A fitted model's guesses for materials that may not exist (not calculations)

ML-r2SCAN+rVV10 with HSE06 band edges run on AlB2-type YSi2(10-11)/SrMg2Sb2(0001) contact (remark: this method failed a lab check) finished: E_c − E_F at the interface = 0.84 eV
ML-r2SCAN with HSE06 band edges run on Mg5Te3Se2 (I-4m2), Te vacancy (remark: further charges may be stable) finished: E(-/0) - E_VBM = 2.89 eV
ML-r2SCAN run on CaDyS2 (R-3m) finished: r2SCAN plasma frequency = 4.65 eV
ML-r2SCAN+rVV10 with HSE06 band edges run on CaDyScSe4 (P2/m, No. 10), vacant dysprosium site (Va_Dy), in the growth that favours it most (remark: further charges may be stable) finished: defect formation enthalpy with the Fermi energy at midgap = 1.87 eV
ML-r2SCAN+rVV10 run on K2CuAlP2 (P-4m2, No. 115) (remark: without LO-TO splitting) finished: highest optical phonon frequency at Γ = 391 cm⁻¹
ML-r2SCAN with HSE06 band edges run on SrAgP (P63/mmc), Ag vacancy (remark: further charges may be stable) finished: E(-/0) - E_VBM = 0.00 eV
ML-r2SCAN, quasi-harmonic to first order run on CaMg2N2 (I4/mcm) finished: average linear CTE at 300 K (r2SCAN) = 12.0 10⁻⁶/K
ML-HSE06 + spin-orbit coupling run on In0.125Ga0.875As0.8125Sb0.1875/AlAs1−xSbx (x = 0.25) heterojunction (substrate: InP(001)) (remark: this method failed a lab check) finished: valence-band edge of In0.125Ga0.875As0.8125Sb0.1875 above that of AlAs0.75Sb0.25 = 0.43 eV
ML-r2SCAN+rVV10 on a learned potential's paths run on CsThSe2F (I41/a, No. 88), interstitial cesium diffusion, ion charge: 1, path: the easiest finished: diffusion barrier = 0.13 eV
ML-r2SCAN+rVV10 run on amorphous Hf52Al38Zr10 oxide (remark: a learned potential made the glass) finished: tensile modulus = 153 GPa
ML-r2SCAN run on BiTe2S6 (C2/m) finished: bulk modulus B = 23.9 GPa
ML-r2SCAN+rVV10 run on glassy BaHfAlOx (Ba:Hf:Al = 49:27:24) (remark: a learned potential made the glass) finished: energy of formation = -3.36 eV atom⁻¹
ML-r2SCAN run on Sc3HfNi4 (I4/mmm, No. 139) finished: E_form = -0.46 eV atom⁻¹
ML-r2SCAN run on MnGa2Co21B2C6 (P1) finished: average linear thermal expansion coefficient at 300 K = 10.5 10⁻⁶/K
ML-r2SCAN run on Mg9ScRuPt4 (I4/mmm, No. 139) finished: E_form = -0.60 eV atom⁻¹
ML-r2SCAN run on La8MgIn2 (Immm, No. 71) finished: plasma frequency = 2.35 eV